Surrogate-model predictions

compound  method  work of separation W_sep [J/m²]
Au (100) deposited on TiGa3 (001)  ML-estimated r2SCAN+rVV10  2.95